Within ML-HSE06 + spin-orbit coupling, Si0.78125Ge0.21875/Ge on Si0.5Ge0.5(001) (remark: this method failed a lab check) is found to have a ΔEv (Si0.78125Ge0.21875 relative to Ge) of -0.69 eV.